Estimates, from a fitted model

Answer: the room-temperature ML-estimated volume per atom of LuInAu is 21.7 Å³.